Estimates for ideal, clean interfaces

ML-predicted r2SCAN+rVV10 predicts that P63/mmc La(0001) on Fm-3m Co2FeAl(110) has a work of separation W_sep of 3.12 J/m^2.

ML-predicted r2SCAN+rVV10 gives Al3Sc(111) bonded to berlinite-structured gallium phosphate (01−12) (remark: this method failed a lab check: a work of adhesion's change between two substrates) a work of separation W_sep of 1.47 J/m^2.